Please note that all values here are machine-learned estimates of the indicated method's results, not actual calculations or measurements. Some random noise has been added.

With the estimated r2SCAN+rVV10 functional, the relaxed separation work (lower of the values for leaving the impurity on the film or on the substrate) for Mo(110) on Pd2Si(10-11) (Fe2P structure) with 10.6 atoms of H per square nanometre between them (remark: this method has passed no lab check, and failed one on pairs that react) works out to about 1.7 J/m2.
The estimated HSE06 value of the pair binding strength (energy by which the neutral pair lies below its separate neutral constituents) for an extra S atom between lattice sites and the Pd_i defect side by side in Si (Fd-3m) is 0.80 eV.
Note on the Rh(001)/corundum-type Ga2O3(11-20) boundary decorated with S at a coverage of 2/3 ML (remark: not checked against measurements): work of separation (relaxed, with the impurity staying on whichever surface gives the lower energy) with estimated r2SCAN is 0.02 J/m².
Property: work of separation (relaxed separated slabs minus the joined interface, per unit area, with the impurity on its preferred side); system: a film of Al(001) on Ga2O3(010) (β-gallia structure) with F impurities at 5.8e14 cm⁻² at the interface (remark: not checked against measurements); estimated r2SCAN value: 2.1 J/m².
Our estimated r2SCAN estimate of the dopant segregation energy for an interface between Hf and Si(001) containing the B interstitial (remark: an idealized interface) is -4.4 eV.
